Learned estimates of DFT results for known or invented materials

Task: estimate the ML-r²SCAN result for Sr5Ni2In (I4/mcm).
Answer: intraband plasma frequency 1.93 eV

Q: What does ML-r2SCAN+rVV10 give for Zn4SeS3 (Cmmm) (at 300 K)?
A: The lattice thermal conductivity without isotope scattering is 3.8 W m-1 K-1.

Task: estimate the ML-r²SCAN result for a v_Ge^{0} center in FeAlGe (P4/nmm) (germanium chemical potential at its upper limit).
Answer: E_f 1.59 eV

Q: What does ML-r²SCAN give for the (102) surface of LiZnCuCd (I-42m)?
A: The E_vac − EF is 3.72 eV.

Q: What does ML-r2SCAN with HSE06 band edges give for a FePt/InP(110) Schottky junction (remark: this method failed a lab check)?
A: The n-type Schottky barrier height is 0.35 eV.

Task: estimate the ML-r²SCAN result for the (151) surface of LaAu4Bi2 (Cmmm).
Answer: surface energy per unit area 0.53 J/m2

Task: estimate the ML-HSE06+SOC result for the InAs1−xSbx (x = 0.125)–GaAs1−xSbx (x = 0.9375) heterointerface on a (001) GaSb substrate (remark: this method failed a lab check).
Answer: valence band discontinuity ΔEv (positive if higher in the first layer) -0.41 eV

Task: estimate the ML-r²SCAN result for a v_La^{0} center in LaRu2Si2 (I4/mmm) (lanthanum chemical potential at its upper limit).
Answer: E_f 5.04 eV

Q: What does an ML model of a learned potential give for amorphous Si68La32 oxide?
A: The dens. is 3.63 g cm⁻³.

Task: estimate the ML-r2SCAN with HSE06 band edges result for a N_O center in BaGeTeO6 (P-6c2) (at the allowed chemical potentials that minimize its formation energy) (remark: further charges may be stable).
Answer: formation energy (EF = Eg/2) 4.22 eV

Task: estimate the ML-r²SCAN result for AlZn3Ga4 (Cm).
Answer: intrinsic resistivity at 300 K 11.3 μΩ-cm

Q: What does ML-r²SCAN give for Ca2Sc2O5 (C2/m)?
A: The static εr is 15.1.

Task: estimate the ML-r²SCAN result for SrCu7Au5 (P4/mmm).
Answer: intraband plasma frequency 5.43 eV

Q: What does ML-r2SCAN+rVV10 give for amorphous B0.76Nb0.15Te0.09O1.695 (remark: a learned potential made the glass)?
A: The dens. is 2.87 g cm⁻³.

Q: What does ML-r2SCAN+rVV10 give for Os(0001) on TiO2(101) (rutile structure) (remark: this method failed a lab check)?
A: The W_sep is 1.67 J/m2.

Q: What does ML-r²SCAN give for a v_Rh^{0} center in TiRhP (P-62m) (rhodium chemical potential at its upper limit)?
A: The E_f is 1.64 eV.